Rough figures, taken from calculations and perturbed at random.

In the case of the Mg-on-Al or Mg-on-Ga substitutional defect at the interface of AlN on (0001) GaN (2.85×10¹⁴ atoms/cm²), the segregation energy (from the interior of AlN) from approximate hybrid DFT (HSE06) is about -0.2 eV.
With exchange and correlation described by approximate hybrid DFT (HSE06), the migration barrier (in all three dimensions) for diffusion of zinc-site gallium via zinc vacancies in ZnSe (singly negative) is 1.73 eV.
In the approximate DFT (r2SCAN) description of diffusion of oxygen-site carbon via oxygen vacancies in monoclinic ZrO2 (net charge 0), the migration barrier (along [0 1 0]) is about 2.61 eV.
Approximate DFT (r2SCAN) puts the binding energy (positive if they attract) (O_i(-2) + O_i(-1) → O_i–O_i(-3)) for the O(i)-O(i) associate in alpha-quartz SiO2 (P3_221) (remark: O_i–O_i(-3) is lower with its parts further apart; O_i–O_i(-3) may not be converged) at about -1.45 eV.
